B<sub>2</sub>S<sub>6</sub>Sr<sub>3</sub> (R-3c) | ML-r²SCAN | hole effective mass: 1.53 m_0
Al<sub>2</sub>Ca<sub>9</sub>Pd<sub>7</sub>Pt<sub>14</sub>Zn<sub>4</sub> (R-3m) | ML-r²SCAN | formation energy per atom: -0.88 eV atom⁻¹
BaPbBi2O6 (P21), at 300 K | ML-r²SCAN | isotopically pure lattice thermal conductivity: 1.21 W/m-K
a-Hf<sub>0.89</sub>Nb<sub>0.07</sub>Al<sub>0.04</sub>O<sub>2.015</sub> | ML-r2SCAN+rVV10 (remark: a learned potential made the glass) | Young's modulus (Y): 147 GPa
As<sub>2</sub>MgSi (I-42d), Cu replacing Mg, defect formation energy minimized over growth conditions | ML-r2SCAN with HSE06 band edges (remark: further charges may be stable) | defect formation energy E^f for a mid-gap Fermi level: 0.46 eV
MgO<sub>8</sub>Ti<sub>4</sub> (F-43m) | ML-HSE06 | estimated electronic band gap: 0.92 eV
a-Si<sub>0.61</sub>B<sub>0.2</sub>La<sub>0.19</sub>O<sub>x</sub>N<sub>y</sub> (N/(N+O) = 0.5) | ML-r2SCAN+rVV10 (remark: a learned potential made the glass) | density (d): 3.54 g/cm³
AsMgPt<sub>2</sub>Sb (R-3) | ML-r²SCAN | estimated electronic band gap: 0.00 eV
amorphous P60Ni29B11 | ML-r²SCAN (remark: a learned potential made the glass) | density (d): 4.41 g/cm³
amorphous Ge41Sb5Si5Te49 | ML-r²SCAN (remark: a learned potential made the glass) | dielectric constant κ (static): 28.4
Al<sub>2</sub>Cd<sub>3</sub>Mg<sub>6</sub>Te<sub>12</sub> (P1) | ML-r²SCAN | estimated electronic band gap: 2.39 eV
Ga<sub>6</sub>SnZn (P4/mmm), (111) face | ML-r²SCAN | E<sub>ads</sub> of OH (r2SCAN): -0.22 eV